Estimates, from a fitted model

For each compound: ML-estimated fundamental gap [electron volts]; ML-estimated coefficient of thermal conductivity [W m⁻¹ K⁻¹]
BiOBr0.4I0.6 is 1.83 0.89
Li0.97Tl0.03MoS2 is 0.95 4.73
Na2ZnS2 is 3.56 2.14
CoC4NO5 is 4.12 4.40
TiAl2Cl6 is 2.70 1.54
Pd0.69W0.31S0.45Se1.55 is 1.21 2.84
K3Ga3Ge7S0.6Se19.4 is 2.35 0.68
P2Ge is 1.47 13.1